Estimates for ideal, clean interfaces

HfB$_{12}$ (111) on top of TaN (10$\bar{1}$0) [P$\bar{6}$2m]
functional: ML-r2SCAN+rVV10
work of separation (WoS): 5.1 J m⁻²

Ca(001) on Sr-ended SrZrO3(010) (orthorhombic perovskite structure)
functional: ML-r2SCAN+rVV10
remark: this method failed a lab check: a work of adhesion's change between two substrates
interfacial cleavage energy: 0.7 J m⁻²

Ti$_{2}$O (01$\bar{1}$1) on top of Pr$_{2}$O$_{2}$S (0001)
functional: ML-r2SCAN+rVV10
remark: this method failed a lab check: work of separation
work of separation (WoS): 1.6 J m⁻²

P63/m Ti3Se4(10-10) on F-43m CuI(110)
functional: ML-r2SCAN+rVV10
remark: this method failed a lab check: work of separation
work of separation (WoS): 0.7 J m⁻²

Mo$_{3}$Si (111) on top of Ir$_{4}$Si$_{5}$ (001)
functional: ML-r2SCAN+rVV10
work of separation (WoS): 4.7 J m⁻²

Im-3m W(110) on R-3m RbYS2(0001)
functional: ML-r2SCAN+rVV10
remark: this method failed a lab check: work of separation
work of separation (WoS): 0.3 J m⁻²

Ti$_{4}$O$_{5}$ (101) on top of HfRu (100)
functional: ML-r2SCAN+rVV10
work of separation (WoS): 4.5 J m⁻²

Zr (10$\bar{1}$1) on top of Lu (10$\bar{1}$0)
functional: ML-r2SCAN+rVV10
work of separation (WoS): 3.1 J m⁻²